Estimates from a network trained on simulations for known or invented materials.

When the Pb–amorphous HfSiO4 interface is calculated with ML-DFT (r2SCAN) (remark: a learned potential made the glass), the work of adhesion Wad for rigid separation is 0.15 J m-2.

When orthorhombic ScTiS3 (Cmc2_1, orthorhombic) is calculated with ML-DFT (r2SCAN), the shear modulus μ is 37.7 GPa.